These notes report only estimates from a machine-learned model of what the named methods would give, not calculations or measurements. Some random noise has been added.

Note that the ML-r2SCAN minimum segregation energy (interface minus semiconductor interior, at the most favourable site) for an extra Na atom between lattice sites placed at the Nb3Pt (relaxed from COD 1538015)-on-Si (001) interface (remark: an idealized interface) is -1.6 eV.
If ML-r2SCAN is used for interstitial Pt at the buried interface of Er5Si3-covered Si (111) (remark: an idealized interface), the resulting dopant segregation energy (positive if the dopant prefers the semiconductor interior to every interface site) is about -3.3 eV.
At the ML-r2SCAN level, the bulk-to-interface segregation energy for V3Pt (relaxed from COD 1538794) on Si (111) with interstitial Li at the interface (remark: an idealized interface) is -0.3 eV.
ML-r2SCAN puts the segregation energy (minimum dopant energy over interface sites minus its energy within the semiconductor) for a substitutional As atom at the interface of Si (001) with an overlayer of ScNi2Ga (relaxed from COD 1523490) (remark: an idealized interface) at about -0.8 eV.
At the ML-r2SCAN level, the segregation energy (negative when the best interface site is more stable than a site inside the semiconductor) for the P_Si substitutional defect at the Si (111) face beneath a layer of Y (remark: an idealized interface) is -3.34 eV.
For an extra Hf atom between lattice sites at the buried interface of CaGe-covered Si (110) (remark: an idealized interface), ML-r2SCAN gives the segregation energy (dopant energy at the best interface site minus that inside the semiconductor) as -1.4 eV.
With the ML-r2SCAN functional, the best-site segregation energy for an interstitial Li atom at the junction of WNi4 and Si (111) (remark: an idealized interface) works out to -0.59 eV.
The interface segregation energy obtained with ML-r2SCAN for a single W interstitial at the Sb/Ge (001) interface (remark: an idealized interface) is -2.0 eV.
If you need the segregation energy (best interface site versus semiconductor bulk, negative values favour pile-up) for an interstitial W atom where Pt2Ge meets Ge (001) (remark: an idealized interface), ML-r2SCAN gives -2.9 eV.
Checked the ML-r2SCAN best-site segregation energy for the Pd_i defect at the Cr/Si (001) interface (remark: an idealized interface) and got about -1.85 eV.
The predicted interfacial segregation energy for interstitial Zn at the junction of Co (hcp) and Ge (110) (remark: an idealized interface), using ML-r2SCAN, is -2.90 eV.
[ML-r2SCAN] The interfacial segregation energy (energy at the preferred interface site, taking the semiconductor interior as zero) for an interface between PdSn3 (relaxed from COD 1536193) and Si (001) containing one Cl atom in an interstitial position (remark: an idealized interface) is -3.7 eV.
The table lists the ML-r2SCAN best-site segregation energy for In substituting for Si at the junction of VRh3 and Si (111) (remark: an idealized interface) as -0.9 eV.
For a single vanadium interstitial at the plane of contact between a-SiO1.22N0.52 and Si (001) (remark: an idealized interface; a learned potential made the glass), the ML-r2SCAN segregation energy is about -0.25 eV.
The ML-r2SCAN dopant segregation energy (best interface site relative to the semiconductor interior, negative if the interface is preferred) for interstitial Al at the buried interface of a-Zr0.6Tm0.4O1.54N0.17-covered Si (001) (remark: an idealized interface; a learned potential made the glass) is about -7.1 eV.
Applied to Al on a host lattice site at the buried interface of Pt3Si-covered SiGe (110) (remark: an idealized interface), ML-r2SCAN gives the segregation energy as -1.3 eV.
